Properties predicted by machine learning for possibly hypothetical materials

1. Cd2MnZnS4 in I-42m: ML-evGW0 predicted band gap 2.86 eV
2. Sn4MnTe5 in I-4: ML-HSE06, on the structure from r2SCAN+rVV10 electronic permittivity 15.4